Estimates only: a machine-learned model predicted what each named method would give, and no value below is a calculation or measurement. Some random noise has been added.

ML-predicted HSE06 E_bind (neutral defects, energy released on pairing) for a nearest-neighbor Mo_i–F_Se pair in 2H-WSe2: 2.19 eV.
Within the ML-predicted HSE06 approximation, the binding energy (energy released when two neutral defects form a neutral pair) for a single chlorine adatom directly beside an adsorbed scandium atom in single-layer MoS2 takes the value about 4.7 eV.
Method: ML-predicted HSE06; property: E$_{bind}$ (energy cost of separating the pair) for neutral defects; structure: a N–Mn defect pair (N$_\text{O}$–Mn$_\text{Al}$) in corundum (Al$_2$O$_3$); value: about 1.1 eV.
The association energy (neutral defects, isolated defects minus complex) obtained with ML-predicted HSE06 for substitutional carbon on the silicon site next to substitutional carbon on the oxygen site in quartz (silica) (P3₂21, no. 154) is about 2.29 eV.
Property: E_bind (neutral defects, > 0 is attractive); system: the complex formed by chromium at an interstitial site and sodium at an interstitial site in ZnGaInO4 (P2/m, no. 10, an ordered alloy); ML-predicted HSE06 value: 0.4 eV.
Turning to a defect pair of a tellurium-on-selenium substitution and an interstitial oxygen atom in 2H-tungsten diselenide (#194), the ML-predicted HSE06 binding energy (positive if they attract) (between neutral defects) amounts to 0.2 eV.
Using ML-predicted HSE06, we find that the binding energy (positive if they attract) (between neutral defects) for the vacancy–F complex (V_O–F_i) in ZrSiO4 (I4_1/amd) is 8.8 eV.
We report the ML-predicted HSE06 association energy for neutral pair from neutral constituents (positive = bound) for the vacancy–W complex (V(Zn)–W(i)) in zinc blende ZnS (F-43m) as 5.74 eV.
ML-predicted HSE06 complex binding energy for neutral pair from neutral constituents (energy released on pairing) for interstitial Li next to interstitial O in Cu2O (Pn-3m): 1.42 eV.
For reference, the ML-predicted HSE06 binding energy (positive if they attract) (between neutral defects) for the Fe-P pair (Fe_{Cd}–P_{Te}) in zinc-blende CdTe (F-43m) is 1.9 eV.
As for F on N's site next to Sb on B's site in h-BN (P63/mmc), the association energy (> 0 is attractive) for neutral pair from neutral constituents with ML-predicted HSE06 comes out at 4.38 eV.
Note on the complex formed by interstitial Cr and interstitial vanadium in zinc(II) oxide: pairing energy (> 0 is attractive) for neutral pair from neutral constituents with ML-predicted HSE06 is 2.0 eV.
Using ML-predicted HSE06, we find that the complex binding energy (positive means attraction) for neutral defects for Sb on O's site next to Te on O's site in hexagonal La2O3 (P-3m1) is -0.03 eV.
If you need the binding energy (positive if they attract) (between neutral defects) for Pt at an interstitial site next to Ga-site Au (Pt_i–Au_Ga) in cubic GaAs, ML-predicted HSE06 gives 1.2 eV.
The ML-predicted HSE06 association energy for neutral defects (positive if bound) for a nearest-neighbor P_C–N_i pair in 3C-SiC is 1.20 eV.
Evaluating the association energy (positive means attraction) for neutral defects for Na on C's site next to Sc on C's site in C (Fd-3m) with ML-predicted HSE06 gives about 4.88 eV.
The ML-predicted HSE06 binding energy Eb for neutral pair from neutral constituents (> 0 is attractive) for interstitial F next to interstitial Mn in alpha-SnO (P4/nmm) is 0.59 eV.
